Calculated results with some random noise added

Q: What does approximate HSE06 give for Zr on Hf's site next to interstitial O in o-HfO2 (Pca21)?
A: The pair binding energy (Zr_Hf(0) + O_i(-2) → Zr_Hf–O_i(-2)) is -0.45 eV.